Estimated by a model fitted to DFT

At the ML-estimated r²SCAN+rVV10 level, Fddd TiGe2(001) on P63/mmc SrCuAs(11-20) (remark: this method failed a lab check: work of separation) shows a W_sep of 1.41 J m⁻².